A fitted model's guesses for real and hypothetical materials:

* W6Au5 in C2221: ML-r²SCAN DOS at E_F 0.396 per eV per atom
* ScCu9Nb2 in P4/mmm: ML-r²SCAN DOS at E_F 0.519 per eV per atom